{"formula": "V₇BCl₁₂", "sg": "R-3", "case": "neutral Cl-site vacancy, μ_Cl at the Cl-rich limit", "xc": "ML-r2SCAN", "formation energy [eV]": 4.10}